# Learned estimates of DFT results for real and hypothetical materials (not simulated directly)

With ML-r²SCAN+rVV10, we obtain for trirutile Bi2MgO6 (110) covered by cubic DyH2 (111) (remark: this method failed a lab check) a work of separation (WoS) of 5.55 J/m^2.
Calculations on 1L WS2/Nb2CS2 with ML-r²SCAN+rVV10 yield an unrelaxed work of adhesion of 0.33 J/m^2.
With ML-r²SCAN and r²SCAN+rVV10, we obtain for Po2O3F2 (space group P-1) a static dielectric constant of 29.4.
With an ML model of the study of adsorption in HSE06 (starting from r²SCAN's structures), we obtain for the EuRh2P2(103) surface (space group I4/mmm) an energy of sulfur adsorption with the Heyd–Scuseria–Ernzerhof (HSE06) functional of -1.33 eV.